Estimated by a model fitted to DFT

1. Fm-3m Ir(110) on Pm-3m CsPbF3(110): ML-estimated r2SCAN+rVV10 (remark: this method failed a lab check: work of separation) W_sep 1.16 J m-2